Machine-learning estimates, not calculations

compound & theory & remark & W$_{sep}$ [J/m²] \\
\hline
Pm-3m Ni3Ge(110) on I-43d Cu15Si4(110) & ML-r2SCAN+rVV10 & - & 4.36 \\
Cmcm LaRh(010) on P6/mmm YSi2(11-20) & ML-r2SCAN+rVV10 & - & 1.86 \\
Mo$_3$Si(100) (Pm-3n) with a TaTe$_2$(20-1) (C2/m) overlayer & ML-r2SCAN+rVV10 & - & 1.68 \\
ZnSiAs$_2$(100) (I-42d) with a ScRh$_3$(110) (Pm-3m) overlayer & ML-r2SCAN+rVV10 & this method failed a lab check: work of separation & 2.87 \\
Cmcm YSi(001) on R-3m KErS2(0001) & ML-r2SCAN+rVV10 & this method failed a lab check: work of separation & 0.26 \\
AgTcO$_4$(001) (I4$_1$/a) with a HfSe$_3$(001) (P2$_1$/m) overlayer & ML-r2SCAN+rVV10 & - & 0.32 \\
Tm(10-10) (P6$_3$/mmc) with a WC(11-20) (P-6m2) overlayer & ML-r2SCAN+rVV10 & - & 3.96 \\
Pnnm Zr2Se(100) on P63/mmc Ru(0001) & ML-r2SCAN+rVV10 & - & 2.92 \\
GeTe(100) (Fm-3m) with a TaP(001) (I4$_1$md) overlayer & ML-r2SCAN+rVV10 & this method failed a lab check: work of separation & 3.31 \\
Cmcm SrSn(010) on Pna21 BeSiN2(010) & ML-r2SCAN+rVV10 & this method failed a lab check: work of separation & 1.41 \\
YZn(111) (Pm-3m) with a NbGe$_2$(0001) (P6$_2$22) overlayer & ML-r2SCAN+rVV10 & - & 2.83 \\
Te$_2$O$_5$(100) (P2$_1$) with a PtS(112) (P4$_2$/mmc) overlayer & ML-r2SCAN+rVV10 & - & 1.45 \\
Cu(111)/rutile-type MgF$_2$(101) interface & ML-r2SCAN+rVV10 & this method failed a lab check: a work of adhesion's change between two substrates & 0.48 \\
Cr(110)/aluminium diboride-type YB$_2$(10−11) interface & ML-r2SCAN+rVV10 & this method has passed no lab check, and failed one on pairs that react & 3.81 \\
La$_2$BiO$_2$(103) (I4/mmm) with a Ni(100) (Fm-3m) overlayer & ML-r2SCAN+rVV10 & - & 1.95 \\
WTe$_2$(001) (Pmn2$_1$) with an Er(0001) (P6$_3$/mmc) overlayer & ML-r2SCAN+rVV10 & - & 1.87 \\